rhombohedral CaPtF6(01-12)/cubic Rb2Te(110) junction
functional: ML-r2SCAN+rVV10
remark: this method failed a lab check
work of separation per unit area: 0.65 J/m2

Pnma Cr3C2(001) on P21/c La2Si2O7(011)
functional: ML-r2SCAN+rVV10
remark: this method failed a lab check
work of separation per unit area: 1.24 J/m2

Fm-3m NiSi2(111) on Pm-3m CoAl(111), fit 3
functional: ML-r2SCAN+rVV10
remark: this method failed a lab check
work of separation per unit area: 4.31 J/m2

cubic AlSb(110)/hexagonal InN(0001)A junction
functional: ML-r2SCAN+rVV10
remark: this method failed a lab check
work of separation per unit area: 1.92 J/m2

cubic ZrN(100)/orthorhombic Si2N2O(010) junction, coincidence cell 3
functional: ML-r2SCAN+rVV10
remark: this method failed a lab check
work of separation per unit area: 2.27 J/m2

orthorhombic PrScO3(100)/trigonal ZrSe2(0001) junction
functional: ML-r2SCAN+rVV10
remark: this method failed a lab check
work of separation per unit area: 0.41 J/m2

cubic CaF2(111)/rhombohedral Ti2O3(0001) junction
functional: ML-r2SCAN+rVV10
remark: this method failed a lab check
work of separation per unit area: 1.08 J/m2

chalcopyrite MgGeAs2(001)/hexagonal AlN(11-20) junction
functional: ML-r2SCAN+rVV10
remark: this method failed a lab check
work of separation per unit area: 1.48 J/m2

orthorhombic BiInO3(010)/pyrite-type PdAs2(100) junction
functional: ML-r2SCAN+rVV10
remark: this method failed a lab check
work of separation per unit area: 1.15 J/m2

SiC(111)B (F-43m)/trigonal Pr2O2S(0001) junction
functional: ML-r2SCAN+rVV10
remark: this method failed a lab check
work of separation per unit area: 2.13 J/m2

tetragonal TaO2(110)/body-centered cubic Mo(110) junction
functional: ML-r2SCAN+rVV10
remark: this method failed a lab check
work of separation per unit area: 2.71 J/m2

hexagonal Ta3AlC2(0001)/tetragonal Cu2ZnGeS4(001) junction
functional: ML-r2SCAN+rVV10
remark: this method failed a lab check
work of separation per unit area: 2.92 J/m2